Estimated by a model fitted to DFT

| Formula | Method | Remark | Work of separation [J/m²] |
|---|---|---|---|
| HfRu(100)/Ag2O(100) | ML-predicted r²SCAN+rVV10 | this method failed a lab check: work of separation | 5.21 |
| BaPd(010)/RbAlF4(001) | ML-predicted r²SCAN+rVV10 | this method failed a lab check: work of separation | 0.16 |
| Pnma LaScO3(001) on Fm-3m K2SiF6(110) | ML-predicted r²SCAN+rVV10 | - | 0.59 |
| Im-3m W(100) on P63/mmc Be(10-10) | ML-predicted r²SCAN+rVV10 | - | 4.69 |
| AgMg(110)/Sc2O3(110) | ML-predicted r²SCAN+rVV10 | this method failed a lab check: a work of adhesion's change between two substrates | 1.35 |
| Fm-3m ThSe(100) on P63/mmc Be(0001) | ML-predicted r²SCAN+rVV10 | - | 1.93 |
| VTc(110)/hexagonal Co(10-10) | ML-predicted r²SCAN+rVV10 | - | 5.06 |
| CuPd(110)/C-terminated WC(0001) | ML-predicted r²SCAN+rVV10 | this method has passed no lab check, and failed one on pairs that react | 4.38 |
| Fe2B(101)/Mo2N(100) | ML-predicted r²SCAN+rVV10 | - | 3.81 |
| ScGe(111)/BaSrTi2O6(100) [perovskite (110)] | ML-predicted r²SCAN+rVV10 | this method failed a lab check: work of separation | 1.81 |
| YGe3(010)/SrHg(100) | ML-predicted r²SCAN+rVV10 | - | 2.32 |
| PtSe2(0001)/Ta2O5(100) | ML-predicted r²SCAN+rVV10 | this method failed a lab check: work of separation | 0.35 |